Values estimated by a neural network for possibly hypothetical materials (not calculations).

When Pt$_{4}$BeV$_{5}$ (P4/mmm, tetragonal) is calculated with ML-r²SCAN, the transverse sound speed is 3.02 km/s.
When Ir$_{2}$CuV (P4/mmm, tetragonal) is calculated with ML-r²SCAN, the transverse sound speed is 2.84 km/s.
We ran ML-r²SCAN on Rh$_{4}$FeY$_{2}$P$_{3}$ (P$\bar{4}$m2, tetragonal) and found that its transverse sound speed is 2.95 km/s.
We ran ML-r²SCAN on InGaY (P$\bar{6}$2m, hexagonal) and found that its transverse sound speed is 2.38 km/s.
We ran ML-r²SCAN on InCdAu (F$\bar{4}$3m, cubic) and found that its transverse sound speed is 1.38 km/s.
When LiYTe$_{2}$ (P$\bar{1}$, triclinic) is calculated with ML-r²SCAN+rVV10, the transverse sound speed is 2.00 km/s.
When C$_{14}$H$_{14}$FeN$_{10}$ (P$\bar{1}$, triclinic) is calculated with ML-r²SCAN+rVV10, the transverse sound speed is 2.14 km/s.
When SrCa5Mg2 (I4/mmm) is calculated with ML-r²SCAN, the transverse sound speed is 2.19 km/s.
We ran ML-r²SCAN on Sn$_{2}$Nb$_{3}$Ga$_{3}$ (R32, rhombohedral) and found that its transverse sound speed is 2.88 km/s.
We ran ML-r²SCAN on IrCdInBa$_{3}$O$_{9}$ (P6$_{3}$mc, hexagonal) and found that its transverse sound speed is 2.31 km/s.
We ran ML-r²SCAN on Ni$_{3}$Mg$_{2}$Te$_{10}$O$_{25}$ (Pnma, orthorhombic) and found that its transverse sound speed is 2.60 km/s.
We ran ML-r²SCAN on CuRuIn (Imma, orthorhombic) and found that its transverse sound speed is 2.34 km/s.
When Au$_{12}$Rh$_{2}$Ti$_{2}$YCe (R$\bar{3}$m, rhombohedral) is calculated with ML-r²SCAN, the transverse sound speed is 1.56 km/s.
We ran ML-r²SCAN on Ru$_{6}$Cr$_{2}$AlTi$_{9}$ (C2/m, monoclinic) and found that its transverse sound speed is 3.63 km/s.
We ran ML-r²SCAN on Sr2LaPd (Cmcm) and found that its transverse sound speed is 1.55 km/s.
When Zr3CaN (Cmcm) is calculated with ML-r²SCAN, the transverse sound speed is 3.11 km/s.
We ran ML-r²SCAN on In$_{5}$FeSc$_{6}$ (Cmmm, orthorhombic) and found that its transverse sound speed is 2.36 km/s.
We ran ML-r²SCAN+rVV10 on ZrSiSe (P4/nmm, tetragonal) and found that its transverse sound speed is 3.22 km/s.
When GaAl$_{5}$As (P4/mmm, tetragonal) is calculated with ML-r²SCAN, the transverse sound speed is 2.42 km/s.
We ran ML-r²SCAN on ZrIr$_{2}$Mo$_{2}$Sb (I$\bar{4}$2d, tetragonal) and found that its transverse sound speed is 2.54 km/s.
When GaInC$_{2}$S$_{2}$N$_{2}$ (P6$_{3}$mc, hexagonal) is calculated with ML-r²SCAN, the transverse sound speed is 2.01 km/s.
When TlHg5I11 (C2/m) is calculated with ML-r²SCAN+rVV10, the transverse sound speed is 0.996 km/s.
We ran ML-r²SCAN+rVV10 on NbLi$_{3}$Te$_{4}$ (P$\bar{4}$3m, cubic) and found that its transverse sound speed is 1.095 km/s.
We ran ML-r²SCAN on InZnMg$_{2}$Sr (I4/mmm, tetragonal) and found that its transverse sound speed is 2.10 km/s.